Approximate values from a learned model for possibly hypothetical materials (not simulated directly):

potassium tantalate/SrSnxTi1−xO3 (x = 0.75) heterostructure on GdScO3(001); an ML model of a dielectric-dependent hybrid+SOC (remark: this method failed a lab check); valence band offset (KTaO3 relative to SrSn0.75Ti0.25O3): 0.22 eV